Neural-network predictions for real and hypothetical materials (not first-principles results).

Ni6Bi2Te5O15F8 [P1] (at 300 K) was studied in ML-r²SCAN, where its median free path (heat carriers) equals 25 nm.

Ta<sub>2</sub>Te<sub>10</sub>Pt<sub>3</sub>Rh [Amm2, No. 38] was studied in ML-r²SCAN+rVV10, where its wavelength (dip in reflectance) equals 526 nm.

Ca2Al2Pb6Se11 [P3112] was studied in ML-r²SCAN, where its largest clamped film e31f equals 0.5 C/m².

La3In4P4O2 [I4/mmm] was studied in ML-r²SCAN, where its universal anisotropy index equals 0.5.

CaAlV<sub>2</sub> [C2, No. 5] was studied in ML-r²SCAN, where its interband ε2 (1.25 eV) equals 25.

Within ML-r²SCAN+rVV10 and r²SCAN, Dy<sub>2</sub>Ag<sub>4</sub>SbPO<sub>8</sub> [P1, No. 1] is found to have an electron polaron binding of 88 meV.

Within ML-r²SCAN, Ca<sub>6</sub>MgGa<sub>5</sub> [Cmmm, No. 65] is found to have a reflectance (550 nm) of 59 %.

Within ML-r²SCANh, Mg2GaGe2P5 [C2221] is found to have an estimated band gap with spin-orbit coupling of 2.2 eV.

Na<sub>4</sub>Li<sub>3</sub>Ta<sub>5</sub>O<sub>18</sub> [P4/ncc, No. 130] was studied in ML-r²SCAN, where its r2SCAN gap without the coupling equals 1.5 eV.

Cs<sub>2</sub>TiAs<sub>2</sub> [Ibam, No. 72] was studied in ML-r²SCAN + SOC, where its valence spin splitting coefficient α equals 0.000 eV Å.

VMg<sub>3</sub>Ir<sub>12</sub> [P4/mmm, No. 123] was studied in ML-r²SCAN, where its resistivity times mean free path along worst axis equals 11 ×10⁻¹⁶ Ω m².

BaMg<sub>2</sub>Sc<sub>2</sub>N<sub>4</sub> [Cm, No. 8] was studied in ML-r²SCAN, where its hole Frohlich coupling equals 2.2.

Within ML-r²SCAN, Ca<sub>2</sub>HCl<sub>2</sub>F [C2/m, No. 12] is found to have a hole density of states mass of 7 m_e.

Tb<sub>3</sub>Ag<sub>4</sub>Sn<sub>4</sub> [Immm, No. 71] was studied in ML-r²SCAN, where its reflectance (450 nm) equals 51 %.

Sc<sub>2</sub>PdSn<sub>2</sub> [C2/m, No. 12] was studied in ML-r²SCAN, where its lowest plasma frequency equals 2.3 eV.

Within ML-r²SCAN+rVV10, Y<sub>3</sub>ZrSb<sub>5</sub> [P6<sub>3</sub>/mcm, No. 193] is found to have a density of 6.9 g/cm³.